At the ML-r2SCAN level, AlCoRe3Pt9 (Imm2) (remark: without LO-TO splitting) shows a top optical phonon of 279 cm-1.
According to ML-r2SCAN, CdSeO4 (cadmium selenate) (#63) (remark: without LO-TO splitting) has a top optical phonon of 938 cm-1.
According to ML-r2SCAN, KTbCr2O8 (P212121) (remark: without LO-TO splitting) has a top optical phonon of 1024 cm-1.
According to ML-r2SCAN+rVV10, Mg3Be3CoPo6S (Pmc21) (remark: without LO-TO splitting) has a top optical phonon of 505 cm-1.
At the ML-r2SCAN+U level, Cs2FrVF6 (R-3m) (remark: without LO-TO splitting) shows a top optical phonon of 523 cm-1.
At the ML-HSEsol level, CdGeAsP (#24) (remark: without LO-TO splitting) shows a top optical phonon of 362 cm-1.
According to ML-r2SCAN, In2HgTe2Se2 (#227) (remark: without LO-TO splitting) has a top optical phonon of 182 cm-1.
At the ML-r2SCAN level, Mg2Al3V10C5 (#194) (remark: without LO-TO splitting) shows a top optical phonon of 715 cm-1.
At the ML-r2SCAN+U level, CoHgMn2O6 (#12) (remark: without LO-TO splitting) shows a top optical phonon of 658 cm-1.
At the ML-r2SCAN+rVV10 level, GeO2(O2) (#12) (remark: without LO-TO splitting) shows a top optical phonon of 1583 cm-1.
According to ML-r2SCAN+rVV10, Pb(YF6)F (#2) (remark: without LO-TO splitting) has a top optical phonon of 573 cm-1.
At the ML-r2SCAN level, BaCo(SbO4)2 (#12) (remark: without LO-TO splitting) shows a top optical phonon of 752 cm-1.
At the ML-r2SCAN level, La2NbO5 (#12) (remark: without LO-TO splitting) shows a top optical phonon of 736 cm-1.
At the ML-r2SCANh level, MgZn3S4 (P-43m) (remark: without LO-TO splitting) shows a top optical phonon of 366 cm-1.
According to ML-r2SCAN+rVV10, YO (yttrium(II) oxide) (#194) (remark: without LO-TO splitting) has a top optical phonon of 482 cm-1.
At the ML-r2SCAN level, Be10O7N2 (#160) (remark: without LO-TO splitting) shows a top optical phonon of 1034 cm-1.
According to ML-r2SCAN, cubic Laves phase TaCr2 (remark: without LO-TO splitting) has a top optical phonon of 418 cm-1.
At the ML-r2SCAN+rVV10 level, Cs12PaTl6Br6Cl29 (#12) (remark: without LO-TO splitting) shows a top optical phonon of 300 cm-1.
At the ML-r2SCAN+U+rVV10 level, BiCrBr6 (#5) (remark: without LO-TO splitting) shows a top optical phonon of 263 cm-1.
At the ML-r2SCAN level, Sr9Zn2Si3Te3O2 (#8) (remark: without LO-TO splitting) shows a top optical phonon of 451 cm-1.
At the ML-r2SCAN level, ordered Ga2Si4.5Ge2.5O17 (#2) (remark: without LO-TO splitting) shows a top optical phonon of 1144 cm-1.
At the ML-r2SCAN level, Bi10As14O35 (#1) (remark: without LO-TO splitting) shows a top optical phonon of 806 cm-1.
According to ML-r2SCAN+rVV10, Au3NbTe4 (P-43m) (remark: without LO-TO splitting) has a top optical phonon of 225 cm-1.
At the ML-r2SCAN level, CdAlAsSe (P1) (remark: without LO-TO splitting) shows a top optical phonon of 368 cm-1.